| Crystal | Symmetry | Theory | ε2^inter(2 eV) |
|---|---|---|---|
| Mn3PdAu2 | P-3m1 | ML-DFT (r2SCAN) | 13 |
| LaMn10In | Pmmm | ML-DFT (r2SCAN) | 19 |
| BaZnIn4 | Cmcm | ML-DFT (r2SCAN) | 20 |
| Mn7Co3W3C | I4/m | ML-DFT (r2SCAN) | 29 |
| GdCu | Pnma | ML-DFT (r2SCAN) | 14 |
| Np3Nb21Si2Ge3 | P6/mmm | ML-DFT (r2SCAN) | 28 |
| Sc8Ge3PS3 | R-3m | ML-DFT (r2SCAN) | 14 |
| Y3Zr3Zn2Co2Cu | I-4 | ML-DFT (r2SCAN) | 20 |
| Pd6ZrB2 | Immm | ML-DFT (r2SCAN) | 20 |
| MgGa2Sn2 | P4/mbm | ML-DFT (r2SCAN) | 25 |
| LaPd3B2 | P6/mmm | ML-DFT (r2SCAN) | 12 |
| MgCoIrGa | F-43m | ML-DFT (r2SCAN) | 20 |